{"formula": "Fr3SnAg2F9", "sg": "P-1", "xc": "ML-r2SCAN shifted to the HSE06 gap", "direct optical absorption coefficient α at λ = 589 nm [per μm]": 0.0}
{"formula": "CsAsO9S2", "sg": "P212121, No. 19", "xc": "ML-r2SCAN shifted to the HSE06 gap", "direct optical absorption coefficient α at λ = 589 nm [per μm]": 0.0}
{"formula": "Pb3(TeO3)2Br4", "sg": "C2/c", "xc": "ML-r2SCAN shifted to the HSE06 gap + spin-orbit coupling", "direct optical absorption coefficient α at λ = 589 nm [per μm]": 0.0}
{"formula": "Sr2Nb2O7 (strontium niobium oxide)", "sg": "P-1, No. 2", "xc": "ML-r2SCAN shifted to the HSE06 gap + spin-orbit coupling", "direct optical absorption coefficient α at λ = 589 nm [per μm]": 0.0}
{"formula": "Tl2ZnTcBr8", "sg": "P21/m", "xc": "ML-r2SCAN+rVV10 shifted to the HSE06 gap", "direct optical absorption coefficient α at λ = 589 nm [per μm]": 0.0}
{"formula": "NaCd2TlF8", "sg": "Cmmm", "xc": "ML-r2SCAN shifted to the HSE06 gap", "direct optical absorption coefficient α at λ = 589 nm [per μm]": 0.0}
{"formula": "Ge12H14BiBr5P2", "sg": "P21, No. 4", "xc": "ML-r2SCAN+rVV10 shifted to the HSE06 gap", "direct optical absorption coefficient α at λ = 589 nm [per μm]": 0.1}
{"formula": "RbSc2AgS4", "sg": "Cmcm", "xc": "ML-r2SCAN+rVV10 shifted to the HSE06 gap", "direct optical absorption coefficient α at λ = 589 nm [per μm]": 0.1}
{"formula": "Cd9Zr2Si2Te13Se4", "sg": "I-4, No. 82", "xc": "ML-r2SCAN+rVV10 shifted to the HSE06 gap", "direct optical absorption coefficient α at λ = 589 nm [per μm]": 2.6}
{"formula": "Li3VS3O12", "sg": "P63/m, No. 176", "xc": "ML-r2SCAN shifted to the HSE06 gap", "direct optical absorption coefficient α at λ = 589 nm [per μm]": 0.0}
{"formula": "C12H14BiBr5N2", "sg": "P21, No. 4", "xc": "ML-r2SCAN+rVV10 shifted to the HSE06 gap", "direct optical absorption coefficient α at λ = 589 nm [per μm]": 0.1}
{"formula": "Si3NbO8", "sg": "Cmc21, No. 36", "xc": "ML-r2SCAN+U shifted to the HSE06 gap", "direct optical absorption coefficient α at λ = 589 nm [per μm]": 0.0}
{"formula": "RbScGeCl6", "sg": "P312", "xc": "ML-r2SCAN+rVV10 shifted to the HSE06 gap", "direct optical absorption coefficient α at λ = 589 nm [per μm]": 0.0}
{"formula": "Cs3KU2Se6", "sg": "C2/m", "xc": "ML-r2SCAN+rVV10 shifted to the HSE06 gap", "direct optical absorption coefficient α at λ = 589 nm [per μm]": 0.0}
{"formula": "V5TlCaCs3O6F19", "sg": "P-1, No. 2", "xc": "ML-r2SCAN shifted to the HSE06 gap", "direct optical absorption coefficient α at λ = 589 nm [per μm]": 0.0}
{"formula": "C9H15I3O", "sg": "P-1, No. 2", "xc": "ML-r2SCAN+rVV10 shifted to the HSE06 gap", "direct optical absorption coefficient α at λ = 589 nm [per μm]": 0.0}